Predictions of a model fitted to DFT (not simulated directly).

With ML-r2SCAN+rVV10, we obtain for the (111) surface plane of Y3HfO in Pm-3m an E_surf of 1.37 J/m².
With ML-r2SCAN, we obtain for the (110) surface plane of Fr2KZrOF5 in I4mm an E_surf of 0.29 J/m².
Calculations on the (21-1) surface of PbOs3O8 in P4/nbm with ML-r2SCAN yield an E_surf of 1.06 J/m².
Calculations on the (210) surface plane of InMgAl4 in F-43m with ML-r2SCAN yield an E_surf of 0.75 J/m².
With ML-r2SCAN, we obtain for the (310) surface plane of HfAl in Pm-3m an E_surf of 1.77 J/m².
With ML-r2SCAN, we obtain for the (100) surface plane of titanium(III) oxyfluoride (TiOF) in P2_1/c an E_surf of 0.78 J/m².
With ML-r2SCAN, we obtain for the (10-1) surface plane of SrLaVMoO6 in P2_1 an E_surf of 1.35 J/m².
Calculations on the (001) surface of Hf3In2Ga in P21 with ML-r2SCAN yield an E_surf of 1.50 J/m².
With ML-r2SCAN, we obtain for the (001) surface plane of Ba16WTe7O40 in P-1 an E_surf of 0.69 J/m².
With ML-r2SCAN, we obtain for the (11-22) surface plane of Nb2FeGa3 in P6_3/mmc an E_surf of 1.90 J/m².
Calculations on the (11-1) surface plane of double perovskite calcium orthotellurate with ML-r2SCAN+rVV10 yield an E_surf of 1.47 J/m².
With ML-r2SCAN, we obtain for the (10-2) surface plane of K2NaYBr6 in P2_1/c an E_surf of 0.19 J/m².
With ML-r2SCAN, we obtain for the (11-20) surface of Mn3Ni2Si in P-3m1 an E_surf of 1.73 J/m².
Calculations on the (111) surface plane of Zr3Al in Pm-3n with ML-r2SCAN yield an E_surf of 1.82 J/m².
Calculations on the (101) surface plane of TaFe4 in I4/m with ML-r2SCAN yield an E_surf of 2.74 J/m².
With ML-r2SCAN, we obtain for the (11-20) surface plane of ordered Cd0.25Zn0.75O in P3m1 an E_surf of 0.94 J/m².